Estimated by a model fitted to DFT

Within ML-estimated r2SCAN, Mn in interstitial configuration with charge +3 in LaAlO3 (space group R-3c) (rhombohedral) is found to have a diffusion barrier of 1.49 eV. The P_Hf-P_O complex in polar orthorhombic HfO2 was studied in ML-estimated HSE06 (remark: shallow levels aren't counted), where its ε(+6/+4) measured down from the conduction band edge equals 4.33 eV. A vacant nitrogen site beside lutetium replacing a gallium atom in wurtzite GaN was studied in ML-predicted HSE06, where its binding energy (positive if they attract) (Lu_Ga(0) + v_N(+1) → Lu_Ga–v_N(+1)) equals 0.35 eV. Within ML-r2SCAN, Sn migration by the interstitial mechanism in ZnTe (space group F-43m) (zinc-blende, charge +2) is found to have an activation energy for migration of 1.08 eV. A complex of tellurium substituting for selenium and a Be_i interstitial in 2H-WSe2 (space group P63/mmc) was studied in surrogate HSE06, where its neutral-state association energy equals 0.05 eV. The N-on-As substitution directly beside Cl substituting for As in cubic GaAs was studied in ML-predicted HSE06, where its energy gain upon Cl_As(0) + N_As(0) → Cl_As–N_As(0) equals 0.38 eV. Within ML-estimated HSE06, one Mg atom in place of a host Al atom adjacent to substitutional Sn on the Al site in wurtzite AlN is found to have a binding energy for E_F pinned at mid-gap of 0.56 eV. Within ML-estimated HSE06, interstitially diffusing Mg with charge 0 in SiC (space group F-43m) (3C) is found to have a hopping barrier for long-range diffusion of 2.05 eV.